Estimates for ideal, clean interfaces

the cubic RuSi(100)/rock-salt TbN(100) interface was studied in ML-r²SCAN+rVV10, where its work of separation equals 2.8 J/m².
the orthorhombic Zn2SnO4(010) [spinel (110)]/rhombohedral RbTmS2(10-14) interface was studied in ML-r²SCAN+rVV10, where its work of separation equals 1.43 J/m².
Within ML-r²SCAN+rVV10, P63/mmc C(0001) on Pm-3m HoTl(110) is found to have a work of separation of 0.77 J/m².
the MoSi2-type TaNi2(110)/tetragonal NbP(101) interface was studied in ML-r²SCAN+rVV10, where its work of separation equals 3.85 J/m².
Pm-3m Ti3InN(111) on P63/mmc Ti(10-11) was studied in ML-r²SCAN+rVV10, where its work of separation equals 4.53 J/m².
the L12 HfIr3(110)/hexagonal Mg(0001) interface was studied in ML-r²SCAN+rVV10, where its work of separation equals 3.81 J/m².
Within ML-r²SCAN+rVV10, the D03 LaMg3(110)/hexagonal NbB2(10-11) interface is found to have a work of separation of 2.61 J/m².
Within ML-r²SCAN+rVV10, the hexagonal PtSn(10-10)/orthorhombic Bi2S3(100) interface (remark: this method failed a lab check: work of separation) is found to have a work of separation of 0.65 J/m².
Within ML-r²SCAN+rVV10, the fcc Al(110)/cubic MgAu(111) interface is found to have a work of separation of 2.22 J/m².
Within ML-r²SCAN+rVV10, P63/mmc Ti2AlN(0001) on Pnnm RuP2(010) (remark: this method failed a lab check: work of separation) is found to have a work of separation of 5.33 J/m².
the bcc Na(111)/cubic Mo3Si(111) interface was studied in ML-r²SCAN+rVV10, where its work of separation equals 1.41 J/m².
the tetragonal CaHCl(001)/tetragonal LaOCl(001) interface was studied in ML-r²SCAN+rVV10, where its work of separation equals 0.2 J/m².